Ag2Tl2GeS4 in #21; ML-HSE06 with spin-orbit coupling; estimated band gap 1.58 eV
TcPmO4 in Pmma; ML-HSE06 hybrid DFT (remark: 4f levels left out); estimated band gap 1.06 eV
Cu3NaS3 in #162; ML-HSE06 hybrid DFT; estimated band gap 0.00 eV
VPrAgO5 in #2; ML-HSE06 hybrid DFT (remark: 4f levels left out); estimated band gap 2.01 eV
BaMg2Al2N4 in Cm; ML-HSE06 hybrid DFT; estimated band gap 3.43 eV
LaBN2 in #167; ML-HSE06 hybrid DFT; estimated band gap 3.20 eV
ZnBaH2F2 in #10; ML-HSE06 hybrid DFT; estimated band gap 4.62 eV
ordered K0.5Na0.5AlTe2 in #124; ML-HSE06 hybrid DFT; estimated band gap 2.14 eV
AgGa2I6Cl2 in P-1; ML-HSE06 hybrid DFT; estimated band gap 0.97 eV
Ba18As6PSe2S3 in P-6m2; ML-HSE06 hybrid DFT; estimated band gap 0.00 eV
Rh2RbKCsI9 in #35; ML-HSE06 hybrid DFT; estimated band gap 1.66 eV
RuCs3O3 in #63; ML-HSE06 hybrid DFT; estimated band gap 2.34 eV